Approximate values from a learned model for real and hypothetical materials (not calculations).

NaInP<sub>2</sub>S<sub>7</sub> (#5); ML-DFT-r2SCAN; high-frequency edge of the phonon DOS 629 1/cm
monoclinic Ag2CdGeO3Se (Cm); ML-DFT-r2SCAN; high-frequency edge of the phonon DOS 740 1/cm
LaYSiGeO<sub>7</sub> (#5); ML-DFT-r2SCAN; high-frequency edge of the phonon DOS 1012 1/cm
Ag<sub>3</sub>Ga<sub>2</sub>CoSe<sub>6</sub> (#82); ML-DFT-r2SCAN; high-frequency edge of the phonon DOS 256 1/cm
HoSbSe<sub>3</sub> (#10); ML-r2SCAN+rVV10; high-frequency edge of the phonon DOS 215 1/cm
IrPO<sub>4</sub> (#109); ML-DFT-r2SCAN; high-frequency edge of the phonon DOS 1061 1/cm
Fe<sub>2</sub>Si<sub>2</sub>Ag<sub>5</sub>Cl<sub>4</sub>F<sub>16</sub> (#99); ML-r2SCAN+U; high-frequency edge of the phonon DOS 858 1/cm
Ba<sub>6</sub>PtO<sub>5</sub> (#12); ML-r2SCAN+rVV10; high-frequency edge of the phonon DOS 398 1/cm